Machine-learning estimates, not calculations

tetragonal Hf₅Te₄ (110)/rhombohedral InF₃ (01-12) interface / ML-estimated r²SCAN+rVV10 (remark: this method failed a lab check: work of separation) / separation work: 1.08 J/m²
cubic YNiBi (110)/cubic CdSe (110) interface / ML-estimated r²SCAN+rVV10 / separation work: 1.58 J/m²
bcc Cs (110)/NaTl-type LiGa (111) interface / ML-estimated r²SCAN+rVV10 / separation work: 0.37 J/m²
Ta (110) on top of Ca-terminated CaZrO₃ (010) / ML-estimated r²SCAN+rVV10 (remark: this method failed a lab check: a work of adhesion's change between two substrates) / ideal work of separation (W_sep): 1.68 J/m²
I4/mcm Co2B(101) on Fm-3m TaN(100) / ML-estimated r²SCAN+rVV10 / separation work: 3.42 J/m²
monoclinic Ni₃Sn₄ (100)/orthorhombic Sr₂Si (001) interface / ML-estimated r²SCAN+rVV10 (remark: this method failed a lab check: work of separation) / separation work: 1.93 J/m²
orthorhombic V₃B₄ (112)/orthorhombic CaBr₂ (100) interface / ML-estimated r²SCAN+rVV10 (remark: this method failed a lab check: work of separation) / separation work: 0.74 J/m²
fcc Cu (111)/SiO₂ (101) [P4₁2₁2] interface / ML-estimated r²SCAN+rVV10 (remark: this method failed a lab check: work of separation) / separation work: 1.71 J/m²
orthorhombic CaAg (001)/monoclinic Ni₃Sn₄ (20-1) interface / ML-estimated r²SCAN+rVV10 / separation work: 1.93 J/m²
Fm-3m TiC(100) on R-3 BiI3(0001) / ML-estimated r²SCAN+rVV10 (remark: this method failed a lab check: work of separation) / separation work: 0.36 J/m²
tetragonal CuGaS₂ (101)/hexagonal BeO (10-10) interface / ML-estimated r²SCAN+rVV10 / separation work: 0.4 J/m²
Nb (110) on top of SnO (001) / ML-estimated r²SCAN+rVV10 (remark: this method failed a lab check: a work of adhesion's change between two substrates) / ideal work of separation (W_sep): 1.45 J/m²